ML-DFT (r2SCAN) gives orthorhombic Mg₂LuAlO₅ [No. 63] a compression modulus of 166 GPa.